Machine-learning estimates, not calculations

rutile GeO₂, Ca_Ge-Y_Ge complex by ML-estimated hybrid DFT (HSE06) (remark: shallow levels aren't counted) -> (0/1-) thermodynamic transition level above the valence band edge 1.04 eV
4H-SiC [P63mc], Bi on C's site next to vanadium (V, which isn't a vacancy) on Si's site by estimated hybrid DFT (HSE06) (remark: shallow levels aren't counted) -> (1+/0) thermodynamic transition level above the valence band edge 1.55 eV
m-HfO₂, Zr_Hf-Crᵢ complex by surrogate hybrid DFT (HSE06) (remark: shallow levels aren't counted) -> (4+/3+) thermodynamic transition level above the valence band edge 1.11 eV
HfSiO₄ [No. 141], La_Si-Niᵢ complex by ML-hybrid DFT (HSE06) -> binding energy for (La_Si–Niᵢ)′ formed from La_Si′ + Niᵢ× (positive = bound) 0.45 eV
InP, Ge_In-Cuᵢ complex by estimated hybrid DFT (HSE06) -> binding energy for (Ge_In–Cuᵢ)× formed from Ge_In• + Cuᵢ• + 2 e⁻ (positive = bound) -0.24 eV
Si, Kᵢ-Oᵢ complex by ML-estimated hybrid DFT (HSE06) -> binding energy for (Kᵢ–Oᵢ)• formed from Kᵢ• + Oᵢ× (positive = bound) 0.38 eV
AlN, v_Al-Niᵢ complex by estimated hybrid DFT (HSE06) (remark: shallow levels aren't counted) -> (0/1-) thermodynamic transition level above the valence band edge 2.02 eV
β-Ga₂O₃, Li_Ga-Naᵢ complex by ML-hybrid DFT (HSE06) (remark: shallow levels aren't counted) -> (0/1-) thermodynamic transition level above the valence band edge 1.08 eV